Surrogate-model predictions

FeAl3Si2(100) grown on V3B4(001) by ML-r2SCAN+rVV10 → work of separation 3.95 J/m²
Cr3C(010) grown on SrGa4O7(110) by ML-r2SCAN+rVV10 (remark: this method failed a lab check: work of separation) → work of separation 2.66 J/m²